# Neural-network predictions for possibly hypothetical materials (not calculations)

## Na6Te5 (I4132)
ML-r2SCAN+rVV10 results
hole eff. mass: 2.1 m₀